Surrogate-model predictions

cubic LuMg(111) on a cubic ZrB₁₂(111) substrate; ML-predicted r2SCAN+rVV10; ideal work of separation 5 J/m²
tetragonal ScVO₄(101) on an orthorhombic CaZrO₃(100) substrate; ML-predicted r2SCAN+rVV10; ideal work of separation 1.5 J/m²
W(110) on RuB2(110) (ruthenium diboride structure); ML-predicted r2SCAN+rVV10 (remark: this method has passed no lab check, and failed one on pairs that react); ideal work of separation 5.2 J/m²
Im-3m Nb(111) on P4/nmm LaSF(001); ML-predicted r2SCAN+rVV10 (remark: this method failed a lab check: work of separation); ideal work of separation 1.8 J/m²
cubic TiIr₃(100) on a perovskite CaSnO₃(010) substrate; ML-predicted r2SCAN+rVV10 (remark: this method failed a lab check: work of separation); ideal work of separation 3.8 J/m²
hexagonal TiSe(101̄0) on an orthorhombic Ag₂GeS₃(100) substrate; ML-predicted r2SCAN+rVV10 (remark: this method failed a lab check: work of separation); ideal work of separation 1 J/m²
Im-3m Ir3Ge7(110) on P4/nmm LaCuOSe(100); ML-predicted r2SCAN+rVV10 (remark: this method failed a lab check: work of separation); ideal work of separation 1.3 J/m²
P63/mmc Cr2AlC(0001) on P63mc ZnS(10-10); ML-predicted r2SCAN+rVV10 (remark: this method failed a lab check: work of separation); ideal work of separation 2 J/m²
orthorhombic ScGe(111) on an orthorhombic Hf₃AlN(010) substrate; ML-predicted r2SCAN+rVV10; ideal work of separation 3 J/m²
Pm-3m CuAu3(110) on Pm-3m Ti3InN(100); ML-predicted r2SCAN+rVV10; ideal work of separation 3.1 J/m²
MAX-phase V₂GaC(0001) on a tetragonal Pd₄Se(110) substrate; ML-predicted r2SCAN+rVV10; ideal work of separation 5.2 J/m²
β-YSF(101̄0) on a zinc-blende BeTe(110) substrate; ML-predicted r2SCAN+rVV10; ideal work of separation 0.7 J/m²
rhombohedral CuRhO₂(101̄4) on a cubic ZnS(110) substrate; ML-predicted r2SCAN+rVV10; ideal work of separation 1.1 J/m²
cubic CoSi₂(110) on an orthorhombic AlInN₂(100) [wurtzite (11-20)] substrate; ML-predicted r2SCAN+rVV10 (remark: this method failed a lab check: work of separation); ideal work of separation 2.3 J/m²
cubic LuS(100) on a tetragonal Ti₅Se₄(110) substrate; ML-predicted r2SCAN+rVV10; ideal work of separation 1 J/m²
tetragonal YB₄(100) on a tetragonal FePt(100) substrate; ML-predicted r2SCAN+rVV10; ideal work of separation 3 J/m²